Q: What does ML-r2SCAN give for Ca2Cu2Pt3 in P42/ncm?
A: The resistivity at 300 K is 14 μΩ cm.

Q: What does ML-r2SCAN give for Mn2Si2W3 in Fd-3m?
A: The resistivity at 300 K is 85 μΩ cm.

Task: estimate the ML-r2SCAN result for Cu2Au6In in C2/m.
Answer: resistivity at 300 K 7 μΩ cm

Task: estimate the ML-PBEsol result for HgRh2Te4 in Pnnm.
Answer: resistivity at 300 K 83 μΩ cm

Q: What does ML-r2SCAN give for Ti11As2PdC9 in P-6m2?
A: The resistivity at 300 K is 43 μΩ cm.

Task: estimate the ML-r2SCAN result for V4RhSe4S4 in P-4m2.
Answer: resistivity at 300 K 137 μΩ cm

Task: estimate the ML-PBEsol result for TbZrIr6 in P4/mmm.
Answer: resistivity at 300 K 19 μΩ cm

Task: estimate the ML-PBEsol result for ZnTi3N2 in P63/mmc.
Answer: resistivity at 300 K 53 μΩ cm

Task: estimate the ML-r2SCAN result for ZrBi3 in Cmcm.
Answer: resistivity at 300 K 56 μΩ cm

Q: What does ML-r2SCAN give for In2W in P6/mmm?
A: The resistivity at 300 K is 31 μΩ cm.

Task: estimate the ML-r2SCAN result for Ca7In3Ga13Au14 in P3m1.
Answer: resistivity at 300 K 31 μΩ cm

Task: estimate the ML-PBEsol result for MgZrZnAl in Pmmm.
Answer: resistivity at 300 K 13 μΩ cm

Task: estimate the ML-r2SCAN result for AgHf2Se4 in P63/mmc.
Answer: resistivity at 300 K 118 μΩ cm

Q: What does ML-r2SCAN give for ZrRuP2 in Pnma?
A: The resistivity at 300 K is 65 μΩ cm.

Q: What does ML-r2SCAN give for Ru3FeGa4 in Im-3m?
A: The resistivity at 300 K is 16 μΩ cm.

Task: estimate the ML-PBEsol result for Ca4RhIn in C2/c.
Answer: resistivity at 300 K 50 μΩ cm